ML-r2SCAN predicts that GeLaNa (P-62m) has a bulk modulus B of 45.5 GPa.
ML-r²SCAN+rVV10 gives Cu7NbS29Te7 (P3m1) a bulk modulus B of 28.6 GPa.
ML-r2SCAN gives Se6Tc2Th (Pnma) a bulk modulus B of 73 GPa.
ML-r²SCAN+rVV10 gives Ba3Ca9S2 (P4/mmm) a bulk modulus B of 18.7 GPa.
ML-r2SCAN predicts that AuLaPt2 (Cmcm) has a bulk modulus B of 131 GPa.
ML-r²SCAN+U gives CoO6SbTe (P-31c) a bulk modulus B of 138 GPa.
ML-r²SCAN+rVV10 predicts that LuNdSb (I4/mmm) has a bulk modulus B of 67 GPa.
ML-r2SCAN predicts that Br2CaCl2H4RaSr2 (P2_1) has a bulk modulus B of 32.1 GPa.